{"formula": "BaCr4Cu3Te16", "sg": "P42/mmc", "xc": "ML-r²SCAN+rVV10", "largest on-site spin moment (sphere-integrated) [μB]": 3.17}
{"formula": "AgNiPXeF11", "sg": "C2/c", "xc": "ML-r2SCAN meta-GGA", "energy by which FM order is favored over the best competing order [meV per magnetic atom]": -10}
{"formula": "Ca2Pd2Sn3", "sg": "C2/m, #12", "xc": "ML-r2SCAN meta-GGA", "C44 [GPa]": 40.8}
{"formula": "SrCoPtGe2", "sg": "I-4m2, #119", "xc": "ML-r2SCAN meta-GGA", "density of states at the Fermi level [per eV per atom]": 0.354}
{"formula": "Ag5Au2Bi", "sg": "Immm, #71", "xc": "ML-r2SCAN meta-GGA", "product of resistivity and mean free path [×10⁻¹⁶ Ω m²]": 13.4}
{"formula": "Sn7H4PrO5As", "sg": "Pna21", "xc": "ML-r²SCAN+rVV10", "electron m* (∥ c) [m_e]": 1.20}
{"formula": "Y6Al3ZnAg8", "sg": "P2/c, #13", "xc": "ML-r2SCAN meta-GGA", "abs. cross section per particle volume (small sphere in water, 700–1350 nm) [μm²/μm³]": 5.99}
{"formula": "Fe2CaPtO6", "sg": "R3, #146", "xc": "ML-r2SCAN meta-GGA", "C11 [GPa]": 293}